{"compound": "Cs2HgS2", "space_group": "Cmmm", "method": "ML-r²SCAN", "electronic permittivity by r2SCAN": 3.44}
{"compound": "TiNbSbS6", "space_group": "P-1", "method": "ML-HSE06", "electronic permittivity": 11.1}
{"compound": "Zr2Mn2AlCoNO9", "space_group": "R3m", "method": "ML-r2SCAN+U and HSE06", "electronic permittivity": 4.66}
{"compound": "Rb2NpI5Cl", "space_group": "I4mm", "method": "ML-r2SCAN and r2SCAN+rVV10", "electronic permittivity": 3.79}
{"compound": "Ba5Ca2Zn2Sn2O13", "space_group": "C222", "method": "ML-HSE06", "electronic permittivity": 3.72}
{"compound": "Y2FeGeO6", "space_group": "P2_1/c", "method": "ML-r2SCAN+U and HSE06", "electronic permittivity": 4.09}
{"compound": "Zn3Te2O", "space_group": "Cc", "method": "ML-r²SCAN", "electronic permittivity by r2SCAN": 7.73}
{"compound": "NaInAl2Se4", "space_group": "P6_3/mmc", "method": "ML-HSE06", "electronic permittivity": 6.26}